* LaAl<sub>x</sub>Lu<sub>1−x</sub>O<sub>3</sub> (x = 0.5)–lanthanum scandate heterointerface, strained to PbSnO<sub>3</sub> (001): an ML model of a dielectric-dependent hybrid with spin–orbit coupling (remark: this method failed a lab check) conduction band offset E<sub>c</sub>(LaScO<sub>3</sub>) − E<sub>c</sub>(LaAl<sub>0.5</sub>Lu<sub>0.5</sub>O<sub>3</sub>) -0.52 eV
* Ca<sub>3</sub>SiTi<sub>2</sub>O<sub>9</sub> in #164: ML-r²SCAN static relative permittivity 82